Estimates for ideal, clean interfaces

Task: estimate the ML-r2SCAN+rVV10 result for Fm-3m Au(110) on R-3m TlErS2(0001) (remark: this method failed a lab check: work of separation).
Answer: ideal work of separation 0.62 J m-2